Machine-learning estimates, not calculations

ML-predicted r²SCAN+rVV10 predicts that cubic LuMg(100) on rhombohedral CdCl2(0001) (remark: this method failed a lab check: work of separation) has a work of separation of 1.95 J/m².

ML-predicted r²SCAN+rVV10 gives Imm2 Cu2GeTe3(101) on Cmcm FeAl6(001) a work of separation of 1.71 J/m².

ML-predicted r²SCAN+rVV10 gives cubic ZrRu(100) on cubic RbGeI3(100) (remark: this method failed a lab check: work of separation) a work of separation of 2.36 J/m².

ML-predicted r²SCAN+rVV10 gives pyrite-type PdSb2(110) on hexagonal ZrB2(10-11) a work of separation of 2.43 J/m².

ML-predicted r²SCAN+rVV10 predicts that orthorhombic PtGe(011) on cubic PtAl(111) has a work of separation of 2.87 J/m².

ML-predicted r²SCAN+rVV10 predicts that the V(110)/N-terminated TaN(11−21) (ε-TaN structure) interface (remark: this method has passed no lab check, and failed one on pairs that react) has a work of separation of 4.8 J/m².

ML-predicted r²SCAN+rVV10 gives the Na(110)/Mo2N(100) (anti-anatase structure) interface (remark: this method has passed no lab check, and failed one on pairs that react) a work of separation of 1.15 J/m².

ML-predicted r²SCAN+rVV10 predicts that β-Mo2N(001) on trigonal BaMg2Bi2(0001) (remark: this method failed a lab check: work of separation) has a work of separation of 1.41 J/m².